# Approximate values from a learned model for materials that may not exist

Compound  Symmetry  Theory  Result
BaCaCr2O8  I-4m2  ML-DFT-r2SCAN  optical dielectric constant 3.36
O8Sn3Zr  P2/m  ML-DFT-HSE06  optical dielectric constant 4.01
CrRb4Se4  P42/nmc  ML-DFT-HSE06  optical dielectric constant 3.71
Fe2GeN4Zn  I-4  ML-DFT-r2SCAN  optical dielectric constant calculated with r2SCAN 8.9